Estimated by a model fitted to DFT

According to ML-estimated r2SCAN+rVV10, P63/mmc AuSn(10-11) on I-42m V3S(110) has a work of separation W_sep of 2.26 J/m2.
According to ML-estimated r2SCAN+rVV10, a film of Ca(001) on Ti-ended Ti2AlN(0001) (remark: this method has passed no lab check, and failed one on pairs that react) has a work of separation W_sep of 2.25 J/m2.
At the ML-estimated r2SCAN+rVV10 level, ZrNi3(0001) (P63/mmc) on top of V6C5(0001) (P3112) shows a work of separation W_sep of 4.8 J/m2.
At the ML-estimated r2SCAN+rVV10 level, LaSb(100) (Fm-3m) on top of Ti5Te4(110) (I4/m) shows a work of separation W_sep of 0.62 J/m2.
According to ML-estimated r2SCAN+rVV10, TiAlN2(001) (P4/mmm) [rock salt (100)] on top of Te(10-10) (P3121) (remark: this method failed a lab check: work of separation) has a work of separation W_sep of 1.19 J/m2.
At the ML-estimated r2SCAN+rVV10 level, Pm-3m HfIr3(111) on Fm-3m Pd(111) shows a work of separation W_sep of 4.95 J/m2.
According to ML-estimated r2SCAN+rVV10, P-62m Pd2Si(10-10) on I4/m Nb5Se4(110) has a work of separation W_sep of 1.66 J/m2.
According to ML-estimated r2SCAN+rVV10, a film of Ga(010) on ZrSi(111) (remark: this method has passed no lab check, and failed one on pairs that react) has a work of separation W_sep of 2.29 J/m2.